Q: What does ML-HSE give for an interstitial hydrogen atom in cadmium telluromolybdate (CdMoTeO6) [P-42_1m] (remark: further charges may be stable)?
A: The (+/0) defect level below the bottom of the conduction band is 1.31 eV.